# A fitted model's guesses (not calculations)

With ML-r²SCAN, we obtain for LuLa₃O₆ [#5] (remark: without LO-TO splitting) a highest zone-center phonon of 544 cm-1.

Calculations on CaSiF₆ (calcium hexafluorosilicate) [#148] with ML-r²SCAN (remark: without LO-TO splitting) yield a highest zone-center phonon of 737 cm-1.